These calculated values have been blurred a little, so none is exact

Within approximate hybrid DFT (HSE06), the (As_Ge–In_Ge) defect complex in Ge-I is found to have an Eb for neutral pair from neutral constituents (positive if bound) of 1.62 eV.
C on Al's site next to interstitial H in alpha-Al2O3 (R-3c) was studied in approximate hybrid DFT (HSE06), where its Eb for Fermi energy at mid-gap (positive if bound) equals 2.53 eV.
Within approximate hybrid DFT (HSE06), the (Mg_Hf–Fᵢ) defect complex in monoclinic HfO₂ (P2₁/c) (remark: Mg_Hf–F_i can rearrange into a lower defect; F_i can rearrange into a lower defect) is found to have an Eb for Mg_Hf²⁻ + Fᵢ⁻ → (Mg_Hf–Fᵢ)³⁻ (positive if bound) of 0.29 eV.
The (N_O–Liᵢ) defect complex in alpha-quartz O₂Si (P3₂21) was studied in approximate hybrid DFT (HSE06) (remark: the host may rearrange around N_O–Li_i(-2); some electrons of N_O–Li_i(-2) may be the host's own; the host may rearrange around Li_i(-1)), where its Eb for N_O⁻ + Liᵢ⁻ → (N_O–Liᵢ)²⁻ (positive if bound) equals 0.03 eV.